Formula & Space group & Case & Functional & Total energy change on exchanging the positions of two nearby atoms [eV] \\
\hline
Zr3N4 & Fd-3m & N and Zr on each other's sites, charge: 0 & ML-r2SCAN & 11.26 \\
tetragonal Ag2ZnSn & P4/mmm, #123 & single Sn ↔ Ag site swap, charge: 0 & ML-r2SCAN & 0.41 \\
orthorhombic CSb3 & Pmma, #51 & single Sb ↔ C site swap, charge: 0 & ML-r2SCAN & 3.02 \\
hexagonal La3Y2Ag5Ge5 & P-62m, #189 & single Ag ↔ Ge site swap, charge: 0 & ML-r2SCAN & 0.98 \\